Estimates, from a fitted model

For each compound: ML-estimated θ_D [K]; ML-estimated bulk modulus B [GPa]; ML-estimated Vickers hardness [GPa]; ML-estimated volume per atom [Å³]; ML-estimated formation enthalpy [eV/atom]
TlAgPSe₃, 144, 26.5, 1.0, 26, -0.25
VPSe, 431, 110, 6.8, 16.0, -0.72
ScGa₄, 302, 77, 2.6, 17.7, -0.43
FePd₁.₁₈Se₀.₈₂Te₂, 202, 61, 2.5, 21, -0.29
Bi₂Se, 155, 45.6, 0.76, 31, -0.18
CeP₆, 344, 48.3, 5.3, 20, -0.58
Ge₁.₉₂₈Sb₁.₈₂Se₀.₂₇₈₄Te₄.₃₆₁₆Pb₀.₆₁₃, 181, 38.9, 0.8, 29, -0.21
NbAl₂Sn, 373, 109, 4.2, 18.1, -0.30